Rough figures, taken from calculations and perturbed at random

We ran approximate HSE06 on Nb occupying one Zr site and Y at a site normally held by Zr on neighbouring sites in monoclinic ZrO2 and found that its binding energy of the +1 complex is -0.12 eV. When interstitial F as a nearest neighbour of an extra O atom between lattice sites in SiGe, ordered as zinc blende (the real alloy is random) is calculated with approximate HSE06 (remark: F_i(+1) can rearrange into a lower defect; F_i can rearrange into a lower defect), the binding energy (positive if they attract) (F_i(+1) + O_i(0) → F_i–O_i(+1)) is -0.15 eV. We ran approximate HSE06 on boron on the carbon site next to beryllium in place of one silicon atom in 4H-SiC (remark: B_C–Be_Si can rearrange into a lower defect) and found that its binding energy (positive if they attract) (Fermi level at the conduction band's bottom) is -1.29 eV. When vacancy-assisted Re on Cu sites (with V_Cu) in Cu (fcc) is calculated with approximate r2SCAN (remark: The lowest form has the vacancy as far from the guest as the definition allows, so they may repel, and be kept together only by the definition), the migration energy (in all three dimensions) is 1.12 eV. When Be on the C site paired with Sn replacing a C atom in diamond is calculated with approximate HSE06, the ε(-1/-2) measured down from the conduction band edge is -0.22 eV. We ran approximate HSE06 on interstitial O in alpha-quartz SiO2 and found that its ε(+1/0) referenced to the valence band edge is 1.26 eV. We ran approximate HSE06 on the V_Sb-H_i pair in cubic GaSb (remark: v_Sb–H_i can rearrange into a lower defect; v_Sb can rearrange into a lower defect) and found that its binding energy (positive if they attract) (between neutral defects) is 2.02 eV. We ran approximate HSE06 on a Si_Al substitution beside substitutional Si on the Al sublattice in alpha-Al2O3 and found that its thermodynamic charge transition level (+2/-2) from the valence band is 6.75 eV. When the Si-on-B substitution as a nearest neighbour of the C_B substitutional defect in bulk hexagonal BN is calculated with approximate HSE06, the binding energy of the +1 complex is -0.25 eV. When interstitially diffusing Sb carrying total charge +3 in orthorhombic YF3 is calculated with approximate r2SCAN, the migration energy (along [0 1 0]) is 0.98 eV. When migration of interstitial bromine in HfZrO4 (Pc) (ordered ferroelectric, charge +1) is calculated with approximate r2SCAN, the hopping barrier for long-range diffusion (along [0 0 1]) is 0.83 eV. When substitutional Mg on the Ti site next to Nb occupying one Ti site in rutile TiO2 is calculated with approximate HSE06 (remark: sensitive to the host's soft mode), the binding energy for all-neutral constituents is 2.59 eV.